Crystal; Functional; Remark; Electron barrier from the first layer into the second [eV]
In0.4375Ga0.5625As/AlAs0.75P0.25 heterostructure (substrate: Ge(001)); ML-HSE06 with spin–orbit coupling; this method failed a lab check; 0.30
Hg0.5Mg0.5Se/Zn0.625Cd0.375Se0.375Te0.625 heterostructure (substrate: In0.3125Al0.25Ga0.4375As(110)); ML-HSE06 with spin–orbit coupling; this method failed a lab check; 0.84
In0.75Al0.25P/In0.0625Al0.1875Ga0.75As heterostructure (substrate: GaAs(110)); ML-HSE06 with spin–orbit coupling; this method failed a lab check; -0.06
GaAs/InAs heterostructure (substrate: In0.625Al0.375As(001)); ML-HSE06 with spin–orbit coupling; this method failed a lab check; -0.35
AlAs/AlAs heterostructure (substrate: InP(001)); ML-HSE06 with spin–orbit coupling; this method failed a lab check; 0.00
In0.875Al0.125As0.3125P0.6875/GaAs0.875Sb0.125 heterostructure (substrate: InP(001)); ML-HSE06 with spin–orbit coupling; this method failed a lab check; -0.14
GaAs0.75Sb0.25/Al0.125Ga0.875As0.875Sb0.125 heterostructure (substrate: In0.9375Ga0.0625P(001)); ML-HSE06 with spin–orbit coupling; this method failed a lab check; 0.05
Al0.25Ga0.75As/Al0.375Ga0.625As heterostructure (substrate: GaAs0.0625P0.9375(001)); ML-HSE06 with spin–orbit coupling; this method failed a lab check; -0.06
In0.3125Ga0.6875As/Hg0.3125Cd0.6875S on Zn0.75Cd0.25Se(001); ML-HSE06 with spin–orbit coupling; this method failed a lab check; -0.43
CdS0.4375Se0.5625/In0.75Ga0.25As0.75Sb0.25 heterostructure (substrate: GaSb(001)); ML-HSE06 with spin–orbit coupling; this method failed a lab check; -0.24
AlAs0.75P0.25/Cd0.4375Mg0.5625S heterostructure (substrate: GaAs(001)); ML-HSE06 with spin–orbit coupling; this method failed a lab check; -0.25
In0.4375Al0.3125Ga0.25P/In0.0625Al0.9375As0.3125P0.6875 heterostructure (substrate: In0.25Al0.75P(110)); ML-HSE06 with spin–orbit coupling; this method failed a lab check; -0.20
GaSb/MgS on Si0.875Ge0.125(001); ML-HSE06 with spin–orbit coupling; this method failed a lab check; 0.35
In0.125Ga0.875As0.125Sb0.875/GaAs0.0625Sb0.9375 heterostructure (substrate: GaSb(001)); ML-HSE06 with spin–orbit coupling; this method failed a lab check; 0.12
InP0.9375Sb0.0625/GaP0.25Sb0.75 on InP(001); ML-HSE06 with spin–orbit coupling; this method failed a lab check; 0.49
In0.25Al0.625Ga0.125As/In0.1875Al0.25Ga0.5625Sb heterostructure (substrate: GaAs(001)); ML-HSE06 with spin–orbit coupling; this method failed a lab check; -0.18
In0.4375Al0.5Ga0.0625As/Al0.8125Ga0.1875As0.8125Sb0.1875 heterostructure (substrate: Zn0.575Cd0.425Se(001)); ML-HSE06 with spin–orbit coupling; this method failed a lab check; 0.24
GaAs/In0.625Al0.0625Ga0.3125As0.625P0.375 heterostructure (substrate: GaAs(110)); ML-HSE06 with spin–orbit coupling; this method failed a lab check; -0.16
Si0.46875Ge0.53125/Si0.625Ge0.375 heterostructure (substrate: Si(001)); ML-HSE06 with spin–orbit coupling; this method failed a lab check; -0.06
InAs0.375P0.625/ZnSe heterostructure (substrate: CdSe(001)); ML-HSE06 with spin–orbit coupling; this method failed a lab check; 0.43
In0.25Ga0.75As/In0.25Ga0.75As0.75P0.25 heterostructure (substrate: GaAs(001)); ML-HSE06 with spin–orbit coupling; this method failed a lab check; 0.15
In0.125Ga0.875Sb/Ga0.0625Al0.9375As heterostructure (substrate: GaSb(110)); ML-HSE06 with spin–orbit coupling; this method failed a lab check; -0.17
InAs0.625P0.375/AlAs0.1875Sb0.8125 heterostructure (substrate: InP(001)); ML-HSE06 with spin–orbit coupling; this method failed a lab check; 0.89
GaAs0.5Sb0.5/Al0.75Ga0.25As0.625P0.375 heterostructure (substrate: InP(001)); ML-HSE06 with spin–orbit coupling; this method failed a lab check; 0.02